Estimates, from a fitted model

compound | ML-estimated electrical resistivity [microhm-centimetres]
GdPt<sub>3</sub>C, 130
PrB<sub>2</sub>Ni<sub>2</sub>Ge, 46
TiGeC, 34
Ca(ZnIn)2 (I4/mmm), 13
GdNi<sub>9</sub>Si<sub>4</sub>, 76
Au<sub>2</sub>Ga<sub>0.0761</sub>In<sub>0.8749</sub>, 24
Ti<sub>2</sub>Ni<sub>2</sub>Sb, 130
ZrAsSe, 250